Estimates for ideal, clean interfaces

compound & method & remark & work of separation [J/m²] \\
\hline
ScNi$_2$(100)/TiS$_3$(001) interface & surrogate r²SCAN+rVV10 & this method failed a lab check: work of separation & 3.7 \\
Cu(110)/NdTe(100) interface & surrogate r²SCAN+rVV10 & - & 1.71 \\
CoCr$_2$O$_4$(100)/BaSnO$_3$(100) interface & surrogate r²SCAN+rVV10 & - & 2.01 \\
Rh(001) on SiO2(100) (rutile structure) & surrogate r²SCAN+rVV10 & this method failed a lab check: a work of adhesion's change between two substrates & 0.51 \\
Fm-3m HoTe(100) on P63/mmc Cd(0001) & surrogate r²SCAN+rVV10 & - & 0.92 \\
Nb(110) in contact with Ta-terminated ε-TaN-type TaN(0001) & surrogate r²SCAN+rVV10 & this method has passed no lab check, and failed one on pairs that react & 5.37 \\
Pm-3m Sr3SnO(110) on Cmcm ScGe(111) & surrogate r²SCAN+rVV10 & - & 0.91 \\
MgO(100)/LaLuO$_3$(100) interface & surrogate r²SCAN+rVV10 & - & 0.86 \\